# Values estimated by a neural network for real and hypothetical materials (not first-principles results)

compound; space group; system; theory; remark; result
trigonal SiTeS; P3_221, No. 154; -; ML-r²SCAN; -; modulus of rigidity (G) 8.8 GPa
zabuyelite-structured Li2CO3 (001)/Rh (111) interface; -; -; ML-r2SCAN+rVV10 with HSE06 band edges; -; Schottky barrier to the conduction band 4.35 eV
glassy Ag-C-Ge (39 at.% C and 9 at.% Ge, balance Ag, density 1.864 g/cm³); -; -; ML-r2SCAN+rVV10; a learned potential made the glass; E_form 0.33 eV/atom
GeTeAsS6; R3; at 300 K; ML-r2SCAN+rVV10; -; isotope-pure lattice thermal conductivity (LTC) 1.44 W m-1 K-1
Tl2Ag2SnTe4; Fmm2; -; ML-r2SCAN+rVV10; -; r2SCAN-BTE orientationally averaged lattice thermal conductivity at room temperature in the isotopically pure limit 0.257 W m-1 K-1
trigonal HgAsP; P3m1, No. 156; -; ML-r2SCAN+rVV10; -; conduction-band effective mass 0.195 m0
YGa2 on Si (110), with interfacial Pd; -; -; ML-r2SCAN with HSE06 band edges; this method failed a lab check; Schottky barrier to the conduction band 0.50 eV
tetragonal Cs2Pd4U6S17; P4/mnc, No. 128; -; ML-r²SCAN; -; r2SCAN-BTE orientationally averaged lattice thermal conductivity at room temperature in the isotopically pure limit 1.16 W m-1 K-1
orthorhombic Zn3CrO6; Cmc2_1, No. 36; -; ML-r²SCAN; -; electronic contribution to the dielectric constant 4.59
Ca4AuAl; P21/m; Al and Au on each other's sites, charge: 0; ML-r²SCAN; -; ΔE for site exchange of a nearby atom pair 0.31 eV
tetragonal Cr3Al4; I4/mmm, No. 139; -; ML-r²SCAN; -; intraband plasma frequency 2.47 eV
ilmenite-structured MgTiO3 (0001)/K (110) interface; -; -; ML-r2SCAN+rVV10; this method failed a lab check; interfacial cleavage energy 0.90 J/m²